# Machine-learning estimates

[ML-r2SCAN + spin-orbit coupling] Cs2GaPd2Br4F9 (space group P212121): SOC-induced valence-band spin splitting = 2.97 meV
[ML-r2SCAN] Fe4B9 (space group P4132): saturation magnetic polarisation Js = 0.140 T
[ML-r2SCAN] Ba2Mg2Ag (space group C2/c): net spin moment = 0.013 μB per atom
[ML-r2SCAN] La2IrSrSb2 (space group P-6m2): Debye-averaged speed of sound = 2.12 km s⁻¹